{"compound": "BaSrCa2V2F12", "space_group": "P-31c", "method": "ML-r2SCAN+U", "estimated VBM–CBM gap [eV]": 2.47}
{"compound": "Ta2C on InP(110)", "method": "ML-r2SCAN with HSE06 band edges", "remark": "this method failed a lab check", "n-type Schottky barrier [eV]": 0.19}
{"compound": "ZrFe6Mn6", "space_group": "P-3", "method": "ML-r2SCAN", "ωp [eV]": 1.81}
{"compound": "BeHgSe₂", "space_group": "R3m", "method": "ML-r2SCAN+rVV10", "remark": "without LO-TO splitting", "maximum zone-center phonon frequency (no LO-TO splitting) [cm⁻¹]": 494}
{"compound": "AlGaNa₂S₇Sb₂", "space_group": "C2/c", "method": "ML-r2SCAN", "me* [m₀]": 0.59}
{"compound": "ordered CaSiAs₁.₅P₀.₅", "space_group": "C2", "method": "ML-r2SCAN", "bulk modulus B [GPa]": 53}
{"compound": "Y3Rh9B2As", "space_group": "P-3m1", "method": "ML-r2SCAN", "estimated VBM–CBM gap [eV]": 0.00}
{"compound": "AcH₂(111) contact on Bi₂Te₃(0001)", "method": "ML-r2SCAN+rVV10 with HSE06 band edges", "remark": "this method failed a lab check", "n-type Schottky barrier [eV]": -0.85}
{"compound": "Ca₃WO₆(001) grown on HgPo(100)", "method": "ML-r2SCAN+rVV10", "remark": "this method failed a lab check", "ideal work of separation [J/m²]": 0.72}
{"compound": "LaPt₂/c-BN(110) metal-semiconductor junction", "method": "ML-r2SCAN", "specific interfacial energy [J/m²]": 3.32}
{"compound": "Sb₅TeY₆(014) slab", "space_group": "P2/m", "method": "ML-RPBE", "RPBE adsorption energy of C [eV]": 3.74}
{"compound": "Cl₃H₇O₂Si₅", "space_group": "P-1", "method": "ML-r2SCAN+rVV10", "bulk modulus B [GPa]": 9.3}